Calculated results with some random noise added

{"formula": "monoclinic HfO2", "case": "hydrogen atom at an interstitial site paired with an O_i interstitial", "xc": "approximate HSE06", "binding energy for H_i(-1) + O_i(-2) → H_i–O_i(-3) [eV]": -0.23}